Neural-network predictions for possibly hypothetical materials (not first-principles results).

Crystal & Symmetry & Functional & Maximum plasma energy ħω_p [eV] \\
\hline
SrLa5Bi6 & C2/m, monoclinic & ML-r2SCAN+rVV10 & 2.39 \\
Nd5PdBi3 & P6_3/mcm, hexagonal & ML-r2SCAN+rVV10 & 3.24 \\